# Values estimated by a neural network for materials that may not exist (not first-principles results)

We ran ML-r²SCAN+U+rVV10 on Mo(C4O4)F·2H2O [P21/c] and found that its effective mass of a hole (m*_h) is 7.0 mₑ. When Mg3Te2Cl2 [I41/amd] is calculated with ML-r²SCAN+rVV10, the effective mass of a hole (m*_h) is 0.81 mₑ. We ran ML-r²SCAN+rVV10 on C9H7NOS2 [P21/c] and found that its effective mass of a hole (m*_h) is 6.2 mₑ. We ran ML-r²SCAN+rVV10 on C20H12Al2Cl2 [P21/c] and found that its effective mass of a hole (m*_h) is 4.4 mₑ. When ordered Mg0.8Cd0.2Te [R3m] is calculated with ML-r²SCAN+rVV10, the effective mass of a hole (m*_h) is 0.97 mₑ. We ran ML-r2SCAN on SrGeSeO6 [P312] and found that its effective mass of a hole (m*_h) is 8.3 mₑ. We ran ML-r2SCAN on Lu3NbAl3GaO12 [Cm] and found that its effective mass of a hole (m*_h) is 4.2 mₑ. When Ca3Co2Te2O12 [P1] is calculated with ML-r²SCAN+U, the effective mass of a hole (m*_h) is 5.5 mₑ.